Machine-learning estimates for materials that may not exist (not first-principles results)

ML-r2SCAN with HSE06 band edges predicts that the LaB6/Si(110) interface (remark: this method failed a lab check) has a barrier height ΦBn of 0.43 eV.
ML-r2SCAN with HSE06 band edges predicts that the ErAu2/O-terminated diamond(001) interface (remark: this method failed a lab check; 4f levels left out) has a barrier height ΦBn of 3.94 eV.
ML-r2SCAN with HSE06 band edges gives the RhTe2/O-terminated diamond(001) interface (remark: this method failed a lab check) a barrier height ΦBn of 2.61 eV.
ML-r2SCAN with HSE06 band edges gives the ZrB12/Ge(111) interface (remark: this method failed a lab check) a barrier height ΦBn of 0.55 eV.
ML-r2SCAN with HSE06 band edges predicts that TiC on CdZnTe2(110) (remark: this method failed a lab check) has a barrier height ΦBn of 0.50 eV.
ML-r2SCAN with HSE06 band edges predicts that the VPt2/ZnO(10-10) interface (remark: this method failed a lab check) has a barrier height ΦBn of -0.11 eV.
ML-r2SCAN with HSE06 band edges predicts that the MnSb/GaAs(001) interface (remark: this method failed a lab check) has a barrier height ΦBn of 0.63 eV.
ML-r2SCAN with HSE06 band edges gives the TaC/AlN(10-10) interface (remark: this method failed a lab check) a barrier height ΦBn of 2.56 eV.
ML-r2SCAN with HSE06 band edges predicts that MoP on 4H-SiC(000-1) (remark: this method failed a lab check) has a barrier height ΦBn of 0.93 eV.
ML-r2SCAN with HSE06 band edges gives the Ni3B/Ga2AsSb(110) interface (remark: this method failed a lab check) a barrier height ΦBn of 0.11 eV.
ML-r2SCAN with HSE06 band edges predicts that the Ta2Co/CdTe(001) interface (remark: this method failed a lab check) has a barrier height ΦBn of 0.56 eV.
ML-r2SCAN with HSE06 band edges gives the HfNi2Si2/AlN(0001) interface (remark: this method failed a lab check) a barrier height ΦBn of 2.41 eV.
ML-r2SCAN with HSE06 band edges gives the Cr3Ga/GaSb(001) interface (remark: this method failed a lab check) a barrier height ΦBn of 0.46 eV.
ML-r2SCAN with HSE06 band edges gives Ti3Rh5 on O-terminated diamond(001) (remark: this method failed a lab check) a barrier height ΦBn of 3.27 eV.
ML-r2SCAN with HSE06 band edges gives the WIr3/c-BN(110) interface (remark: this method failed a lab check) a barrier height ΦBn of 3.18 eV.
ML-r2SCAN with HSE06 band edges predicts that the AuCu/H-terminated diamond(110) interface (remark: this method failed a lab check) has a barrier height ΦBn of 4.91 eV.
ML-r2SCAN with HSE06 band edges predicts that the MoSi2/AlSb(110) interface (remark: this method failed a lab check) has a barrier height ΦBn of 0.94 eV.
ML-r2SCAN with HSE06 band edges gives the La3In/GaN(000-1) interface (remark: this method failed a lab check) a barrier height ΦBn of 0.73 eV.
ML-r2SCAN with HSE06 band edges gives TiP on Ge(111) (remark: this method failed a lab check) a barrier height ΦBn of 0.52 eV.
ML-r2SCAN with HSE06 band edges gives the TaMoN/AlN(000-1) interface (remark: this method failed a lab check) a barrier height ΦBn of 2.26 eV.
ML-r2SCAN with HSE06 band edges predicts that the Re2P/AlGaN2(10-10) interface (remark: this method failed a lab check) has a barrier height ΦBn of 1.45 eV.
ML-r2SCAN with HSE06 band edges gives NbCr2 on InAlP2(001) (remark: this method failed a lab check) a barrier height ΦBn of 1.01 eV.
ML-r2SCAN with HSE06 band edges gives the ErSi/6H-SiC(000-1) interface (remark: this method failed a lab check; 4f levels left out) a barrier height ΦBn of 2.01 eV.
ML-r2SCAN with HSE06 band edges gives the VRh3/AlGaN2(0001) interface (remark: this method failed a lab check) a barrier height ΦBn of 2.36 eV.
ML-r2SCAN with HSE06 band edges predicts that the IrGa/Si(110) interface, with Sc segregated at the interface (remark: this method failed a lab check) has a barrier height ΦBn of 0.54 eV.
ML-r2SCAN with HSE06 band edges gives the Pt2Ga3/BeTe(001) interface (remark: this method failed a lab check) a barrier height ΦBn of 1.76 eV.
ML-r2SCAN with HSE06 band edges gives the Ta2Ni/Si(110) interface, with Mo segregated at the interface (remark: this method failed a lab check) a barrier height ΦBn of 0.49 eV.
ML-r2SCAN with HSE06 band edges predicts that the Mo2N/AlGaSb2(110) interface (remark: this method failed a lab check) has a barrier height ΦBn of 0.38 eV.
ML-r2SCAN with HSE06 band edges predicts that the IrGa/H-terminated diamond(001) interface (remark: this method failed a lab check) has a barrier height ΦBn of 4.91 eV.
ML-r2SCAN with HSE06 band edges predicts that MnSi on AlN(0001) (remark: this method failed a lab check) has a barrier height ΦBn of 2.29 eV.
ML-r2SCAN with HSE06 band edges predicts that the LaCu2/4H-SiC(0001) interface (remark: this method failed a lab check) has a barrier height ΦBn of 1.24 eV.
ML-r2SCAN with HSE06 band edges gives the YIn/ZnO(0001) interface (remark: this method failed a lab check) a barrier height ΦBn of -0.37 eV.